## Hf2BaS5 (Pmn21, no. 31), temperature: 300 K
ML-r2SCAN results
lattice thermal conductivity at a crystallite size of 100 nm: 1.13 W/m-K

## ordered Ca0.2Sr0.8O (C2/m, no. 12)
ML-r2SCAN results
vibrational zero-point energy: 43.3 meV/atom

## Hf2SeTe2 (P21/m)
ML-r2SCAN results
imaginary dielectric function ε2 (interband only) at 2 eV: 6.9

## CaCo2In8 (Pbam)
ML-r2SCAN results
ρλ product along the least favorable axis: 56 ×10⁻¹⁶ Ω m²

## Ti5V3 (Im-3m, no. 229)
ML-r2SCAN results
imaginary dielectric function ε2 (interband only) at 1.5 eV: 18.2

## Zn2Au3Pd2 (C2/m, no. 12)
ML-r2SCAN results
total DOS at the Fermi energy calculated with SOC: 0.296 per eV per atom

## Al2TeS4(100) surface (I4/m, no. 87)
ML-r²SCAN+rVV10 results
height of occupied surface states above the valence-band maximum (VBM): 0.157 eV

## Ca3CoCr8F48 (P-1)
ML-r²SCAN+U+rVV10 results
largest local moment: 2.46 μB